Estimates for ideal, clean interfaces

Formula; Theory; Remark; Work of separation [J m⁻²]
TaS₂ (0001) with a NbIr₃ (110) overlayer; ML-r2SCAN+rVV10; -; 2.25
WSe₂ (0001) with a K₃P (101̄0) overlayer; ML-r2SCAN+rVV10; -; 0.35
trigonal La₂O₃ (0001) with an InSiTe₃ (0001) overlayer; ML-r2SCAN+rVV10; -; 0.5
BaSiF₆ (112̄0) with a TaB₂ (101̄1) overlayer; ML-r2SCAN+rVV10; this method failed a lab check: work of separation; 0.37